ML estimates for materials that may not exist:

Crystal, Theory, Remark, Work of separation [J m⁻²]
Pbcn AlTaO4(010) on I23 Bi12SiO20(110), ML-r2SCAN+rVV10, this method failed a lab check, 1.20